# Surrogate-model predictions for real and hypothetical materials

compound	space group	case	method	remark	result
rhombohedral Ge₂(CN₂)₃	#161	-	ML-DFT-r2SCAN	-	E_form 0.17 eV atom⁻¹
cubic RaSr₃O₄(310) surface	#221	-	ML-DFT-r2SCAN	-	surface energy per unit area 0.63 J/m^2
In₀.₁₈₇₅Al₀.₈₁₂₅As₀.₃₁₂₅Sb₀.₆₈₇₅/SiGe (Ge fraction 0.25) heterojunction, coherently strained to (001)-oriented Ge₀.₉Sn₀.₁	-	-	ML-HSE06 + spin-orbit coupling	this method failed a lab check	valence band step from the second layer to the first layer 0.23 eV
amorphous Si–Te–S (8 at.% Si, 63 at.% Te and 29 at.% S)	-	-	ML-r2SCAN+rVV10	a learned potential made the glass	mass density 4.64 g/cm^3
NaFe4Zr4	P-3m1	(10-10) surface	ML-DFT-r2SCAN	-	surface energy per unit area 1.34 J/m^2
orthorhombic La₂Cu₂Ga	#71	-	ML-DFT-r2SCAN	-	E_form -0.35 eV atom⁻¹
LaEuIr2O8	Fm-3m	-	ML-r2SCAN+U	-	predicted band gap Eg 0.00 eV
amorphous As7Si8S58Te27	-	-	ML-DFT-HSE06	a learned potential made the glass	predicted gap without tail states 1.97 eV
triclinic CsSnS₃(001) surface	#2	from the bulk band edges	ML-r2SCAN+rVV10	-	E_vac − E_VBM 4.71 eV
rhombohedral MgMn(BO₃)₂	#148	vacancy-mediated O self-diffusion, ion charge: -2, path: the easiest	ML-r2SCAN on a learned potential's paths	-	migration barrier 1.46 eV
WMoS4	P-3m1	Ta on W's site, in the growth that favours it most	ML-r2SCAN+rVV10 with HSE06 band edges	further charges may be stable	defect formation energy at mid-gap -0.44 eV
a-SiO₂/(W,Li)Ox/a-HfO₂ (W:Li = 75:25 in the interlayer)	-	-	ML-DFT-r2SCAN	a learned potential made the glass; this method failed a lab check; the HfO2 is largely crystalline	threshold-voltage change (ΔVTH) -0.494 V
amorphous Si-Ca-Lu-O-N (cation ratio Si:Ca:Lu = 58:25:17, N/(N+O) = 0.4)	-	-	ML-DFT-r2SCAN	a learned potential made the glass	static dielectric constant 10.4
tetragonal LuMnFeSi₂(104) surface	#129	-	ML-DFT-PBEsol	-	surface energy per unit area 2.05 J/m^2
trigonal Na₅B₆C₂N₄	#147	neutral N vacancy (V_N), N-rich conditions	ML-DFT-r2SCAN	-	energy of formation 6.08 eV
CuNiMnO4	P-3m1	-	ML-r2SCAN+U	-	predicted band gap Eg 0.12 eV
cubic CoLa₃	#221	-	ML-DFT-r2SCAN	without LO-TO splitting	highest phonon wavenumber at q = 0 (without LO–TO splitting) 109 cm^-1
4H-SiC/a-Lu₀.₆Si₀.₄O₁.₇ interface	-	-	ML-r2SCAN with hybrid band edges	a learned potential made the glass; this method failed a lab check	electron barrier height 1.29 eV
amorphous Hf₀.₄₇W₀.₂₈La₀.₁₅Ta₀.₁Ox	-	-	ML-r2SCAN+rVV10	a learned potential made the glass	ΔEf -3.17 eV atom⁻¹
orthorhombic CeClF₂(041) surface	#63	-	ML-DFT-r2SCAN	-	surface energy per unit area 0.42 J/m^2
orthorhombic KCdAs₂	#19	-	ML-DFT-HSE06	-	predicted band gap Eg 1.35 eV
monoclinic PrNd₃As₄S₄	#9	-	ML-DFT-r2SCAN	-	B0 74 GPa
triclinic C₂₁H₁₃BF₂Br₂S	#2	-	ML-r2SCAN+rVV10	-	predicted band gap Eg 1.95 eV
orthorhombic KSrNb₂O₆Br	#71	-	ML-DFT-r2SCAN	-	static dielectric constant κ 28.0
hexagonal Si₅Sn₃N	#193	-	ML-DFT-r2SCAN	-	ρ(300 K) 39.8 μΩ·cm
LaScO₃/NaSbO₃ heterojunction, coherently strained to (001)-oriented LSAT	-	-	an ML model of a dielectric-dependent hybrid + spin-orbit coupling	this method failed a lab check	valence band step from the second layer to the first layer 0.98 eV
ZrNb2Al6W4	P4	-	ML-DFT-r2SCAN	-	plasma frequency ωp 2.87 eV
Ir(100)/AgCd₂GaS₄(010) Schottky contact	-	-	ML-r2SCAN+rVV10 with HSE06 band edges	this method failed a lab check	Schottky barrier Φn 0.60 eV
GaAs0.6875P0.3125/Al0.5625Ga0.4375As on GaAs(110)	-	-	ML-HSE06 + spin-orbit coupling	this method failed a lab check	valence band step from the second layer to the first layer 0.23 eV
amorphous Ge–As–Te–Se (13 at.% Ge, 7 at.% As, 73 at.% Te and 7 at.% Se)	-	-	an ML model of a learned potential	-	mass density 5.34 g/cm^3
triclinic ZnNO₃(102) surface	#2	from the bulk band edges	ML-DFT-r2SCAN	-	E_vac − E_VBM 7.14 eV
amorphous Ge–Sb–Se (38 at.% Ge, 22 at.% Sb and 40 at.% Se)	-	-	ML-r2SCAN+rVV10	a learned potential made the glass	mass density 5.12 g/cm^3